ML estimates:

CaCrOTe2 (P2) | ML-DFT (r2SCAN) | abs. cross section per particle volume (small sphere in water, 400–700 nm) 12.0 μm²/μm³
La<sub>2</sub>RuPt<sub>3</sub>P<sub>4</sub> (P-4m2, no. 115) | ML-DFT (r2SCAN) | abs. cross section per particle volume (small sphere in water, 400–700 nm) 13.7 μm²/μm³
Zr4Ru (I4/m) | ML-DFT (r2SCAN) | abs. cross section per particle volume (small sphere in water, 400–700 nm) 12.4 μm²/μm³
LaW (Fd-3m, no. 227) | ML-DFT (r2SCAN) | abs. cross section per particle volume (small sphere in water, 400–700 nm) 12.4 μm²/μm³
Cu<sub>6</sub>AgAu<sub>12</sub> (R-3, no. 148) | ML-DFT (r2SCAN) | abs. cross section per particle volume (small sphere in water, 400–700 nm) 30.0 μm²/μm³
Ir2In2Al (Immm) | ML-DFT (r2SCAN) | abs. cross section per particle volume (small sphere in water, 400–700 nm) 21.5 μm²/μm³
Ca<sub>2</sub>MgPt<sub>3</sub>Ga<sub>4</sub> (P-4m2, no. 115) | ML-DFT (r2SCAN) | abs. cross section per particle volume (small sphere in water, 400–700 nm) 30.1 μm²/μm³
SrNi<sub>4</sub>Zn<sub>2</sub> (I4/mcm, no. 140) | ML-DFT (r2SCAN) | abs. cross section per particle volume (small sphere in water, 400–700 nm) 20.0 μm²/μm³
Mg2PtGa3 (P63/mmc) | ML-DFT (r2SCAN) | abs. cross section per particle volume (small sphere in water, 400–700 nm) 10.5 μm²/μm³
Ca2Cu4SnGeSb5 (P1) | ML-DFT (r2SCAN) | abs. cross section per particle volume (small sphere in water, 400–700 nm) 11.9 μm²/μm³
BaSrSiAgSe (R3m, no. 160) | ML-r²SCAN+rVV10 | abs. cross section per particle volume (small sphere in water, 400–700 nm) 18.5 μm²/μm³
Sr<sub>12</sub>Mn<sub>3</sub>Nb<sub>11</sub>Ir<sub>6</sub>W<sub>5</sub> (R-3m, no. 166) | ML-DFT (r2SCAN) | abs. cross section per particle volume (small sphere in water, 400–700 nm) 14.0 μm²/μm³
SrCa<sub>2</sub>InSe (P4/mmm, no. 123) | ML-r²SCAN+rVV10 | abs. cross section per particle volume (small sphere in water, 400–700 nm) 24.1 μm²/μm³
TaNiPd<sub>2</sub> (Pmmn, no. 59) | ML-DFT (r2SCAN) | abs. cross section per particle volume (small sphere in water, 400–700 nm) 8.47 μm²/μm³
Ca<sub>2</sub>Ge<sub>5</sub>Ga<sub>3</sub> (Ibam, no. 72) | ML-DFT (r2SCAN) | abs. cross section per particle volume (small sphere in water, 400–700 nm) 10.1 μm²/μm³
Sc<sub>2</sub>Zn<sub>16</sub>Ge (R3m, no. 160) | ML-DFT (r2SCAN) | abs. cross section per particle volume (small sphere in water, 400–700 nm) 8.46 μm²/μm³